Neural-network predictions for possibly hypothetical materials

Formula & Symmetry & Case & Method & Remark & E$_{form}$ at the VBM (q = +2) [eV] \\
\hline
SrIn2O4 & P21/m & interstitial O, in the growth that favours it most & ML-r²SCAN with HSE06 band edges & further charges may be stable & 1.0 \\
hafnium tin oxide (HfSnO$_4$) & P3$_1$21 & oxygen self-interstitial ($\mathrm{O_{i}}$), in the growth that favours it most & ML-r²SCAN with HSE06 band edges & further charges may be stable & 1.0 \\